Estimates, from a fitted model

# ML-estimated Debye temperature Θ_D [kelvin]; ML-estimated thermal conductivity κ [W m⁻¹ K⁻¹]
CrNiSe₃Sr: 232, 1.1
AgS₆Y₃: 280, 1.6
HfIn2: 245, 20
LaCa₀.₆Ba₀.₄MnO₄: 417, 2.8
Ge₂RhTb₂: 310, 8
Ir₀.₅₈Rh₀.₃₃₁₂Ag₀.₀₂₈₈Bi₂: 178, 1.2
Bi₁₅La₆Zn: 148, 8
Ge₃HoPd: 265, 15
AgSi₃Te (I4mm): 278, 3.0
Sc0.4Ta0.6Co2: 364, 13
Ir₂SiZr: 310, 9
Re₅Si₅V₂: 391, 8
Rh₀.₂₉Ni₀.₇₁ (P6₃/mmc): 428, 65
HfHgSi: 274, 16
Ga3Ag3Zn8GeS16: 306, 1.5
MnSc₂Si₀.₃Sn₀.₇: 342, 2.7